Within ML-r2SCAN, the (110) surface of CsBaAs (Pnma) is found to have a VBM depth below vacuum of 2.21 eV.